Crystal, Space group, Theory, Valence-band spin-splitting strength α_v [eV Å]
actinium copper indium telluride AcCuIn2Te4, "I-4, No. 82", ML-r²SCAN + SOC, 0.3624
CaSF6, "C2/m, No. 12", ML-r²SCAN + SOC, 0.0000
BeCd7Hg4Te8S4, "Cmc2_1, No. 36", ML-r²SCAN + SOC, 0.2666
rubidium magnesium nickel hydride Rb2MgNiH6, "P-3m1, No. 164", ML-r²SCAN + SOC, 0.0000
cesium vanadium tungsten oxide CsVWO6, "Imma, No. 74", ML-r²SCAN + SOC, 0.0000
Rb6Ca2O5, C2/m, ML-r²SCAN + SOC, 0.0000
Cu2MgSiTe4, "C2, No. 5", ML-r²SCAN + SOC, 0.1799
H9C10Se5N9O15, P3, ML-r²SCAN + SOC, 0.0531